Note: every value here is a machine-learned estimate of the named method's result; none was calculated or measured. Some random noise has been added.

The ML-estimated r2SCAN+rVV10 functional places the work of adhesion (energy per area to part the interface into relaxed surfaces, leaving the impurity where the energy is lower) for tantalum(110) on pentatitanium trisilicide (10-10) with 9.2e14 atoms/cm² of O between them (remark: this method has passed no lab check, and failed one on pairs that react) at about 2.7 J/m^2.
The table lists the ML-estimated r2SCAN+rVV10 work of adhesion (energy per area to part the interface into relaxed surfaces, leaving the impurity where the energy is lower) for the indium(101)/hafnium silicate (101) junction incorporating Cl at an areal density of 11.4 nm^-2 (remark: this method failed a lab check: a work of adhesion's change between two substrates) as 0.9 J/m^2.
The work of separation (relaxed, with the impurity staying on whichever surface gives the lower energy) obtained with ML-estimated r2SCAN+rVV10 for titanium nitride (001) on Ru-terminated ruthenium monosilicide (111) with 6.8 atoms of Cr per square nanometre between them (remark: this method has passed no lab check, and failed one on pairs that react) is 3.49 J/m^2.
Using ML-estimated r2SCAN meta-GGA, we find that the impurity-modified work of separation for rhodium(111) deposited over 3.0 Cl atoms per square nanometre on rutile-type titanium dioxide (101) (remark: not checked against measurements) is 0.05 J/m^2.
Based on ML-estimated r2SCAN meta-GGA, the work of separation (relaxed separated slabs minus the joined interface, per unit area, with the impurity on its preferred side) for lanthanum scandate (010) coated with niobium(110), with a sheet density of 1.1e15 Zr atoms per cm² at the boundary (remark: not checked against measurements) is estimated at 1.97 J/m^2.
Next is the gold(111)/Pt-terminated PtCoO2(0001) interface after the addition of 12.5 atoms of H per square nanometre (remark: this method has passed no lab check, and failed one on pairs that react), where ML-estimated r2SCAN+rVV10 puts the relaxed adhesion energy (work per area to split the interface, minimized over which surface keeps the impurity) at 0.5 J/m^2.
We report the ML-estimated r2SCAN meta-GGA relaxed adhesion energy (work per area to split the interface, minimized over which surface keeps the impurity) for the indium(101)/V-terminated vanadium diboride (0001) interface after the addition of an amount of H equivalent to 0.57 ML (remark: not checked against measurements) as 1.8 J/m^2.
For the relaxed separation work for the indium(101)/tungsten carbide-type tantalum nitride (10-10) stack with F at 8.9 atoms per nm² between the layers (remark: this method has passed no lab check, and failed one on pairs that react), the ML-estimated r2SCAN+rVV10 value is 1.2 J/m^2.
What does ML-estimated r2SCAN meta-GGA give for the separation energy per unit area (after relaxation, impurity kept on the side that minimizes the energy) of rhodium(001) in contact with scandium phosphate (100) across an interface containing 0.50 ML of N (remark: not checked against measurements)? 0.56 J/m^2.
The ML-estimated r2SCAN+rVV10 functional places the relaxed work of separation for the tungsten(110)/baddeleyite-type hafnium oxide (-111) interface with S at a dose of 6.9e14 cm^-2 (remark: this method failed a lab check: a work of adhesion's change between two substrates) at 0.6 J/m^2.
The ML-estimated r2SCAN+rVV10 value of the relaxed work of separation (impurity left on the energetically preferred surface) for a film of palladium(001) on iridium oxide (110) with an amount of Mg equivalent to 0.62 ML at the interface (remark: this method has passed no lab check, and failed one on pairs that react) is 3.1 J/m^2.
The value we adopt for the ML-estimated r2SCAN+rVV10 relaxed work of separation (impurity left on the energetically preferred surface) of the platinum(001)/lanthanum oxyorthosilicate (100) interface with an amount of F equivalent to 1/4 ML (remark: this method failed a lab check: a work of adhesion's change between two substrates) is 1.2 J/m^2.
ML-estimated r2SCAN+rVV10 | aluminum(001) on dimolybdenum carbide (110) with O impurities at 4.2e14 cm⁻² where the two meet (remark: this method has passed no lab check, and failed one on pairs that react) | relaxed adhesion energy (work per area to split the interface, minimized over which surface keeps the impurity) | about 3.16 J/m^2
Result for a film of osmium(0001) on tungsten trioxide (001) with 4.6e14 atoms/cm² of C at the interface (remark: this method failed a lab check: a work of adhesion's change between two substrates), ML-estimated r2SCAN+rVV10 level, interfacial work of separation: 0.8 J/m^2.
In the ML-estimated r2SCAN+rVV10 description of zinc(0001) on aluminum fluoride (01-12) with an amount of O equivalent to 2/3 ML where the two meet (remark: this method failed a lab check: a work of adhesion's change between two substrates), the relaxed work of separation is 0.47 J/m^2.
ML-estimated r2SCAN meta-GGA | the CuPd(110)-on-rutile-type germanium dioxide (110) interface carrying a sheet density of 3.7e14 N atoms per cm² (remark: not checked against measurements) | film-substrate work of separation (including relaxation, with the impurity remaining on the surface where it is more stable) | about 0.6 J/m^2
